According to ML-PBEsol, NiPdAl2 (P4/mmm, #123) has a predicted band gap of 0.00 eV.